Machine-learning estimates, not calculations

rock-salt TiN, Ti-site K with an adjacent Ti vacancy by ML-predicted r2SCAN → migration energy 3.6 eV
Si3N4 in P63/m, vacancy-mediated Te diffusion, β-phase, on N's site, paired with a vacancy of N, charge 0 by estimated HSE06 → migration enthalpy 5.12 eV